## NbBeSi (P-6m2)
ML-r2SCAN meta-GGA results
shear modulus: 129 GPa